Properties predicted by machine learning for materials that may not exist.

We ran ML-DFT-r2SCAN on Y2(GeN2)3 (space group R-3c) (at 300 K) and found that its four phonon percent of heat carrying phonons scattering is 13.2.
When orthorhombic Cs$_2$Au$_3$Bi$_4$ (space group Fmmm) is calculated with ML-DFT-r2SCAN, the interband ε2 (0.75 eV) is 12.7.
We ran ML-DFT-r2SCAN on triclinic Sn$_4$O$_7$ (space group P-1) and found that its magnetic moment is 0.000 μB/atom.
We ran ML-DFT-r2SCAN on trigonal CdAlReO$_6$ (space group P-31c) and found that its electron mass (along c) is 1.65 m_e.
We ran ML-r²SCAN with spin–orbit coupling on orthorhombic CsSbSeS$_2$ (space group Immm) and found that its conduction spin splitting is 0.0 meV.
When orthorhombic MgZrO$_3$ (magnesium zirconate) (space group Imma) is calculated with ML-DFT-r2SCAN, the reflectance below the gap is 0.107.
We ran ML-DFT-r2SCAN on trigonal BaLaCu$_2$Si$_2$ (space group P-3m1) and found that its interband ε2 (3 eV) is 8.5.
We ran ML-r²SCAN0 on tetragonal GeWO$_4$ (space group I4$_1$md) and found that its magnetic moment is 0.071 μB/atom.
When BaWSeO5H2 (space group P21/c) is calculated with ML-DFT-r2SCAN, the strongest infrared line is 2394 cm-1.
When monoclinic LiInW$_2$O$_8$ (lithium indium tungstate) (space group P2/c) is calculated with ML-DFT-r2SCAN, the hole polaron binding is 308 meV.
When tetragonal Sc$_2$InN$_3$ (space group I4/mmm) is calculated with ML-DFT-r2SCAN, the ionic permittivity is 41.3.
We ran ML-r²SCAN+rVV10 on monoclinic MgZnScAlS$_5$ (space group Pm) and found that its vibrational free energy (50 K) is 45.2 meV/atom.